Values estimated by a neural network for possibly hypothetical materials (not first-principles results):

Mo₃Ga deposited on ZnTe(110) | ML-DFT-r2SCAN | interface energy per unit area: 1.69 J/m²
ZrNi₂Ga deposited on Ga₂AsSb(001) | ML-DFT-r2SCAN | interface energy per unit area: 0.41 J/m²
TiPt₈ deposited on GaN(0001) | ML-DFT-r2SCAN | interface energy per unit area: 0.69 J/m²
VSi₂ deposited on InAlAs₂(001) | ML-DFT-r2SCAN | interface energy per unit area: 1.68 J/m²
Ti2Ga3 on CdTe(001) | ML-DFT-r2SCAN | interface energy per unit area: 0.79 J/m²
Er deposited on AlN(101̄0) | ML-DFT-r2SCAN | interface energy per unit area: 0.31 J/m²
YGa₆ deposited on Si(001) | ML-DFT-r2SCAN | interface energy per unit area: 0.52 J/m²
IrTe₂ deposited on InAlAs₂(001) | ML-DFT-r2SCAN | interface energy per unit area: 0.69 J/m²
RuB2 on H-terminated diamond(001) | ML-DFT-r2SCAN | interface energy per unit area: 2.66 J/m²
BeCu on Si(111) | ML-DFT-r2SCAN | interface energy per unit area: 0.94 J/m²
CuS deposited on 4H-SiC(0001̄) | ML-DFT-r2SCAN | interface energy per unit area: 1.18 J/m²
MoNi₄ deposited on Ga₂AsP(001) | ML-DFT-r2SCAN | interface energy per unit area: 0.55 J/m²
NiAl on Ge(110) | ML-DFT-r2SCAN | interface energy per unit area: 1.20 J/m²
TiNi on Si(110), with segregated Zn | ML-DFT-r2SCAN | interface energy per unit area: 0.02 J/m²
Rh₂Sn deposited on AlGaAs₂(001) | ML-DFT-r2SCAN | interface energy per unit area: 0.60 J/m²
AuSn on AlGaSb2(110) | ML-DFT-r2SCAN | interface energy per unit area: 0.44 J/m²